Estimated by a model fitted to DFT

formula & space group & system & method & result \\
\hline
diamond cubic Si & - & nearest-neighbour configuration of substitutional Ge on the Si site and As at a site normally held by Si & surrogate HSE06 & binding energy (positive if they attract) (As_Si(+1) + Ge_Si(0) → As_Si–Ge_Si(+1)) -0.01 eV \\
β-Ga2O3 & C2/m & substitutional La on the Ga site as a nearest neighbour of Te on the O sublattice & ML-HSE06 & association energy for La_Ga(0) + Te_O(+2) → La_Ga–Te_O(+2) 0.53 eV \\
bixbyite In2O3 & - & Cu interstitial directly beside Na substituting for In & ML-predicted HSE06 & binding energy (attraction positive) for Na_In(0) + Cu_i(+2) → Na_In–Cu_i(+2) 1.95 eV \\
zinc-blende SiGe & F-43m & Mg on Si's site next to P on Si's site, an ordered alloy & ML-predicted HSE06 & binding energy of the 0 complex 0.44 eV \\
rock-salt MgO & - & nearest-neighbor pair of yttrium replacing a magnesium atom and a magnesium atom occupying an oxygen site & ML-HSE06 & complex binding energy with E_F at the valence band's top -1.45 eV \\
monoclinic HfO2 & P21/c & S_O-Be_i pair & surrogate HSE06 & neutral-state association energy 0.45 eV \\
sinoite (Si2N2O) & - & Fe interstitial paired with Ge occupying one Si site at nearest-neighbour distance & ML-HSE06 & binding energy (positive if they attract) (Fermi level at the valence band's top) 0.16 eV \\
wurtzite AlN & - & Be_Al-Sn_Al pair & ML-estimated HSE06 & binding energy (positive if they attract) (Fermi level at the conduction band's bottom) -0.17 eV \\